Estimated by a model fitted to DFT

[ML-predicted HSE06] 4H-SiC, Te on the C site paired with a Ni_i interstitial: neutral-state association energy = 0.71 eV